# Estimates from a network trained on simulations (not simulated directly)

Within ML-HSE06+SOC, the In$_{0.4375}$Ga$_{0.5625}$As$_{0.5625}$P$_{0.4375}$/In$_{0.3125}$Al$_{0.6875}$As$_{0.75}$P$_{0.25}$ heterojunction on a (001) InP substrate (remark: this method failed a lab check) is found to have an electron barrier from the first layer into the second of 0.54 eV.